Properties predicted by machine learning (not simulated directly):

- LaH2/AlN(000-1) contact: ML-r2SCAN with HSE06 band edges (remark: this method failed a lab check) electron barrier 2.7 eV
- Ta2C on Ge(111): ML-r2SCAN with HSE06 band edges (remark: this method failed a lab check) electron barrier 0.5 eV
- IrO2 on 4H-SiC(0001): ML-r2SCAN with HSE06 band edges (remark: this method failed a lab check) electron barrier 1.9 eV
- Ni3Al/Ge(100) contact: ML-r2SCAN with HSE06 band edges (remark: this method failed a lab check) electron barrier 0.6 eV
- HfGe/β-Ga2O3(010) contact: ML-r2SCAN with HSE06 band edges (remark: this method failed a lab check) electron barrier 0.1 eV
- NbN/4H-SiC(000-1) contact: ML-r2SCAN with HSE06 band edges (remark: this method failed a lab check) electron barrier 1.3 eV
- ScGa on 6H-SiC(0001): ML-r2SCAN with HSE06 band edges (remark: this method failed a lab check) electron barrier 0.9 eV
- Tb/ZnO(0001) contact: ML-r2SCAN with HSE06 band edges (remark: this method failed a lab check; 4f levels left out) electron barrier 0.1 eV
- HfW2 on ZnO(000-1): ML-r2SCAN with HSE06 band edges (remark: this method failed a lab check) electron barrier 0.1 eV
- PdCoO2 on Si(111), with segregated Zr: ML-r2SCAN with HSE06 band edges (remark: this method failed a lab check) electron barrier 0.2 eV
- PdSn3/β-Ga2O3(001) contact: ML-r2SCAN with HSE06 band edges (remark: this method failed a lab check) electron barrier 1.0 eV
- TiOs on 6H-SiC(0001): ML-r2SCAN with HSE06 band edges (remark: this method failed a lab check) electron barrier 0.9 eV
- CaAl2/SiGe(100) contact: ML-r2SCAN with HSE06 band edges (remark: this method failed a lab check) electron barrier 0.4 eV
- TaGe2 on diamond(001): ML-r2SCAN with HSE06 band edges (remark: this method failed a lab check) electron barrier 4.1 eV
- La2Ni3 on AlN(000-1): ML-r2SCAN with HSE06 band edges (remark: this method failed a lab check) electron barrier 2.7 eV
- ZrAs/3C-SiC(100) contact: ML-r2SCAN with HSE06 band edges (remark: this method failed a lab check) electron barrier 0.4 eV
- HfRh3/Si(100) contact, with Mg segregation: ML-r2SCAN with HSE06 band edges (remark: this method failed a lab check) electron barrier 0.6 eV
- PdSn/GaAs(110) contact: ML-r2SCAN with HSE06 band edges (remark: this method failed a lab check) electron barrier 0.7 eV
- Pd2As/c-BN(001) contact: ML-r2SCAN with HSE06 band edges (remark: this method failed a lab check) electron barrier 3.5 eV
- Zr2Ga/Si(110) contact: ML-r2SCAN with HSE06 band edges (remark: this method failed a lab check) electron barrier 0.3 eV
- Nb3Te/diamond(100) contact: ML-r2SCAN with HSE06 band edges (remark: this method failed a lab check) electron barrier 3.9 eV
- PdGa/SiGe(100) contact: ML-r2SCAN with HSE06 band edges (remark: this method failed a lab check) electron barrier 0.8 eV
- Zn/ZnO(10-10) contact: ML-r2SCAN with HSE06 band edges (remark: this method failed a lab check) electron barrier -0.1 eV
- VIr3/AlGaN2(0001) contact: ML-r2SCAN with HSE06 band edges (remark: this method failed a lab check) electron barrier 2.3 eV